Estimates from a network trained on simulations for real and hypothetical materials (not calculations):

When Al$_3$U$_2$NpSi$_6$ (Fddd, orthorhombic) is calculated with ML-GGA-PBEsol, the modulus of elasticity in shear is 64 GPa.